compound	symmetry	case	theory	result
PdSr<sub>2</sub>Ge<sub>2</sub>	C2/m	-	ML-r²SCAN	modulus of rigidity (G) 27.9 GPa
Au<sub>5</sub>Y	F-43m	-	ML-r²SCAN	ρ(300 K) 43.3 μΩ cm
Ti<sub>4</sub>SrO<sub>9</sub>	Pmmn	(001) facet, from the bulk band edges	ML-r²SCAN	VBM depth below vacuum 7.20 eV
AgCuSc<sub>3</sub>BSe<sub>7</sub>	P2<sub>1</sub>/m	-	ML-r²SCAN	m<sub>h</sub>* 0.86 m0